Estimates for ideal, clean interfaces

Task: estimate the surrogate r2SCAN+rVV10 result for P4/mmm TiAl(101)/Pa-3 PdAs2(111).
Answer: work of separation per unit area 2.87 J m-2

Q: What does surrogate r2SCAN+rVV10 give for P4/mmm Ba2Nb5O9(001) on P6222 CrSi2(10-10) (remark: this method failed a lab check: work of separation)?
A: The work of separation per unit area is 2.03 J m-2.